README: all listed values are machine-learned estimates of what the stated method would give and should not be cited as calculations or measurements. Some random noise has been added.

The value we adopt for the ML-HSE06 association energy (energy released on pairing, with all species neutral) of the Au-on-Si substitution directly beside substitutional Al on the Si site in silicon is 0.99 eV.
The stepwise interstitial binding energy for the Ni interstitial attached to a vacancy with four Al on neighbouring lattice sites in silicon (remark: all defects neutral), according to ML-HSE06, is 1.6 eV.
Modelling the Al4V cluster in silicon (remark: all defects neutral) with ML-HSE06, one finds that the cumulative binding energy is 5.2 eV.
For reference, the ML-HSE06 total cluster binding energy for the dopant-decorated vacancy AlAsV in Ge (Fd-3m) (remark: all defects neutral) is 2.2 eV.
For the Nb-on-Si substitution with the Ru-on-Si substitution as its nearest neighbour in Si, the association energy (energy released on pairing, with all species neutral) expected from ML-HSE06 is 2.33 eV.
ML-HSE06 neutral binding energy (referenced to the two isolated neutral defects, positive if pairing is favoured) for germanium containing La occupying one Ge site and the In-on-Ge substitution as nearest neighbours: 0.76 eV.
Our ML-HSE06 estimate of the total neutral-cluster binding energy for the vacancy-dopant cluster SCV in silicon is about 3.92 eV.
Based on ML-HSE06, the pair binding energy for C substituting for Ge next to one Li atom in place of a host Ge atom in Ge (remark: all defects neutral) is estimated at 1.2 eV.
ML-HSE06 puts the pairing energy (isolated neutral defects minus neutral pair, positive if bound) for the Na_Si substitutional defect directly beside the Zn-on-Ge substitution in SiGe, ordered as zinc blende (the real alloy is random) at 1.9 eV.
